NiAl(110) on Li2SiO3(100) (lithium metasilicate structure) by ML-r²SCAN+rVV10 with HSE06 band edges -> Schottky barrier Φ_n 3.24 eV
amorphous Si₀.₅₅Sr₀.₃₈Ti₀.₀₇O₁.₆₂ by ML-hybrid DFT (HSE06) (remark: a learned potential made the glass) -> predicted E_g (with band tails) 4.76 eV